These calculated values have been blurred a little, so none is exact

| crystal | space group | system | functional | remark | result |
|---|---|---|---|---|---|
| 4H-SiC | - | As on the Si sublattice and Mg on the Si sublattice on neighbouring sites | approximate HSE06 | - | binding energy, neutral complex from neutral partners 3.2 eV |
| bixbyite In2O3 | Ia-3 | Zr replacing an In atom next to an O atom at an interstitial site | approximate HSE06 | - | binding energy of the neutral pair 0.87 eV |
| α-quartz SiO2 | - | interstitial O paired with interstitial O | approximate HSE06 | - | energy gain upon O_i(0) + O_i(+1) → O_i–O_i(+1) 1.67 eV |
| In0.5Ga0.5As, with In and Ga in alternate (001) planes (the real alloy is mostly random) | - | Si on In's site next to a vacancy of In | approximate HSE06 | v_In can rearrange into a lower defect | binding energy (positive if they attract) (Si_In(+1) + v_In(-2) + e⁻ → Si_In–v_In(-2)) 0.77 eV |